Neural-network predictions.

Co(0001) on CeO2(110) (fluorite structure) was studied in ML-r2SCAN+rVV10 (remark: this method failed a lab check), where its work of separation equals 1.74 J m-2.
Within ML-r2SCAN, the (120) surface of Sc5Ir2In4 (Pbam) is found to have an E$_{vac}$ − E$_F$ of 3.79 eV.
Within an ML model of a dielectric-dependent hybrid + SOC, the junction between AgTaO$_3$ and Sr$_{0.5}$Pb$_{0.5}$Hf$_{0.25}$Ti$_{0.75}$O$_3$, (001) orientation, at the in-plane lattice constant of KTaO$_3$ (remark: this method failed a lab check) is found to have a valence-band edge of AgTaO$_3$ above that of Sr$_{0.5}$Pb$_{0.5}$Hf$_{0.25}$Ti$_{0.75}$O$_3$ of -0.35 eV.
Ag$_2$HgGeS$_4$ (I$\bar{4}$, #82) was studied in ML-HSE06, where its predicted electronic band gap equals 1.45 eV.
Within ML-r2SCAN+rVV10, without spin-orbit coupling, over all directions, CaVCdBi2Se6 (P-1) is found to have an average electron effective mass of 0.41 m₀.
Within ML-r2SCAN+rVV10 with HSE06 band edges, the Ga(010)/ML MoS$_2$ contact (remark: this method failed a lab check) is found to have an electron injection barrier of 0.53 eV.
Nd$_{Zn}$ in NdZnPO (P4/nmm, #129) was studied in ML-r2SCAN with HSE06 band edges (remark: further charges may be stable; 4f levels left out), where its (+/0) defect level above the top of the valence band equals 1.55 eV.
the Rh(100)/ML GaS contact was studied in ML-r2SCAN+rVV10, where its unrelaxed work of separation W$_{sep}$ equals 1.46 J m-2.
CdV$_2$(As$_2$O$_7$)$_2$ (P$\bar{1}$, #2) was studied in ML-r2SCAN+U and HSE06, where its ε$_s$ equals 12.0.
Within ML-r2SCAN, Mg$_4$ScFeAsPO$_{12}$ (C2/c, #15) (remark: without LO-TO splitting) is found to have a highest optical phonon frequency at Γ of 921 cm^-1.
Si/Ba-doped La$_2$O$_3$ glass (14 cation % Si and 5 cation % Ba) was studied in ML-r2SCAN+rVV10 (remark: a learned potential made the glass), where its dens. equals 5.84 g/cc.
Mg$_{14}$NiAlO$_{16}$ (112) (Pmmm, #47) (from the bulk band edges) was studied in ML-r2SCAN+U, where its E$_{vac}$ − E$_{VBM}$ equals 2.83 eV.
TiN(001) on NaCl(001) (rock salt structure) was studied in ML-r2SCAN+rVV10 (remark: this method failed a lab check), where its work of separation equals 0.30 J m-2.
Within an ML model of a dielectric-dependent hybrid + SOC, the junction between β-Al$_{1.25}$Ga$_{0.75}$O$_3$ and β-Al$_{0.75}$In$_{0.5}$Ga$_{0.75}$O$_3$, (001) orientation, at the in-plane lattice constant of β-AlGaO$_3$ (remark: this method failed a lab check) is found to have a valence-band edge of β-Al$_{1.25}$Ga$_{0.75}$O$_3$ above that of β-Al$_{0.75}$In$_{0.5}$Ga$_{0.75}$O$_3$ of -0.44 eV.
Within ML-r2SCAN, V$_{Fe}^{×}$ in Sc$_3$Fe$_2$Ge$_4$ (P$\bar{1}$, #2) (Fe-rich) is found to have a formation energy E$_f$ of 0.71 eV.
Within ML-r2SCAN+rVV10 with HSE06 band edges, Cu$_3$Au(111) in contact with orthorhombic perovskite-structured CaTiO$_3$(100) is found to have an electron injection barrier of 0.28 eV.
Within ML-r2SCAN, the (20-21) surface of RbYCr2O8 (P-3m1) (from the bulk band edges) is found to have an E$_{vac}$ − E$_{VBM}$ of 7.94 eV.
I4/mcm CuAl2(101) on R-3m Sb2Te3(0001) was studied in ML-r2SCAN+rVV10 (remark: this method failed a lab check), where its work of separation equals 0.61 J m-2.
Within ML-r2SCAN+rVV10, a Fm3̄m ScS(100)/R3̄m LiCoO₂(101̄4) junction (remark: this method failed a lab check) is found to have a work of separation of 1.88 J m-2.
Within ML-r2SCAN, the CoAl/Si(111) interface, with segregated Ga is found to have an interfacial energy γ of 0.74 J m-2.
ordered Sr$_{0.5}$Ca$_{0.5}$Au (P4/mmm, #123) was studied in ML-PBEsol + SOC, where its electrical resistivity at 300 K equals 16.5 μΩ cm.
Within ML-r2SCAN+rVV10, bilayer TiO$_2$ (remark: this method failed a lab check) is found to have a work of separation of 0.380 J m-2.
Within ML-r2SCAN+U+rVV10, Dy$_{18}$Si$_5$O$_{33}$(CH$_3$)$_5$(AcO$_3$) (P3, #143) is found to have a modulus of rigidity (G) of 53 GPa.
Hf$_2$In$_4$C$_5$ (R$\bar{3}$m, #166) was studied in ML-r2SCAN, where its bulk modulus B$_0$ equals 139 GPa.